Estimates from a network trained on simulations.

Formula  Symmetry  Case  Theory  Remark  Formation energy with Fermi level at valence band top (charge +2) [eV]
La2W2O9  Pbcn, #60  antisite La on the W sublattice, at the defect's most favorable μ limit  ML-r²SCAN with HSE06 band edges  further charges may be stable  2.13
CsLaSiS4  P212121, #19  Si vacancy, at the defect's most favorable μ limit  ML-r²SCAN+rVV10 with HSE06 band edges  further charges may be stable  -0.86
Cd4CuSi4Au7S16  Pmn21, #31  S vacancy, at the defect's most favorable μ limit  ML-r²SCAN with HSE06 band edges  further charges may be stable  1.06
Cu2ZnGeS4  Pmn21, #31  Li on the Zn site, at the defect's most favorable μ limit  ML-r²SCAN with HSE06 band edges  further charges may be stable  1.76
InSiO3  P-31m, #162  N on the O site, at the defect's most favorable μ limit  ML-r²SCAN with HSE06 band edges  further charges may be stable  1.87
NaSrLaF6  P3, #143  Na self-interstitial, at the defect's most favorable μ limit  ML-r²SCAN with HSE06 band edges  further charges may be stable  -7.01
CdGeN2  I-42d, #122  antisite Ge on the N sublattice, at the defect's most favorable μ limit  ML-r²SCAN with HSE06 band edges  further charges may be stable  2.24
MgTiO3  R-3, #148  N on the O site, at the defect's most favorable μ limit  ML-r²SCAN with HSE06 band edges  further charges may be stable  -1.06
BiSe2  C2/m, #12  Sb on the Se site, at the defect's most favorable μ limit  ML-r²SCAN+rVV10 with HSE06 band edges  further charges may be stable  1.15
MgZn2Te3  Imm2  Zn on Te's site, in the growth that favours it most  ML-r²SCAN+rVV10 with HSE06 band edges  further charges may be stable  0.82
Y3LuO6  R-3, #148  Lu self-interstitial, at the defect's most favorable μ limit  ML-r²SCAN with HSE06 band edges  further charges may be stable  -4.88
InGa2P3  P-43m, #215  P vacancy, at the defect's most favorable μ limit  ML-r²SCAN with HSE06 band edges  further charges may be stable  1.55
AgSbS2  Pnma, #62  S self-interstitial, at the defect's most favorable μ limit  ML-r²SCAN+rVV10 with HSE06 band edges  further charges may be stable  0.51
YVO2(SeO3)2  P21/c, #14  vanadium self-interstitial, at the defect's most favorable μ limit  ML-r²SCAN with HSE06 band edges  further charges may be stable  0.55
perovskite BiInO3  Pna21, #33  W on the In site, at the defect's most favorable μ limit  ML-r²SCAN with HSE06 band edges  further charges may be stable  -2.03
CuHg2InS4  Pmn21, #31  Hg vacancy, at the defect's most favorable μ limit  ML-r²SCAN with HSE06 band edges  further charges may be stable  1.90
Zn3Te2S  Amm2, #38  Ni on the Zn site, at the defect's most favorable μ limit  ML-r²SCAN+rVV10 with HSE06 band edges  further charges may be stable  1.48
LuAsO4  I41/a, #88  As self-interstitial, at the defect's most favorable μ limit  ML-r²SCAN with HSE06 band edges  further charges may be stable  -0.21
BaPd(BO3)2  R-3c  Pd on Ba's site, in the growth that favours it most  ML-r²SCAN with HSE06 band edges  further charges may be stable  1.06
barium tetragermanate-type BaSi4O9  P321, #150  C on the O site, at the defect's most favorable μ limit  ML-r²SCAN with HSE06 band edges  further charges may be stable  -1.22
Tl2CuTaTe4  C2/c  Cr on Cu's site, in the growth that favours it most  ML-r²SCAN with HSE06 band edges  further charges may be stable  0.74
CdMgSe2  Cm  Se vacancy, in the growth that favours it most  ML-r²SCAN+rVV10 with HSE06 band edges  further charges may be stable  -0.63
Mo2SeS3  P3m1  W on Mo's site, in the growth that favours it most  ML-r²SCAN+rVV10 with HSE06 band edges  further charges may be stable  1.33
CsYS2  R-3m, #166  Eu on the Y site, at the defect's most favorable μ limit  ML-r²SCAN+rVV10 with HSE06 band edges  further charges may be stable  0.31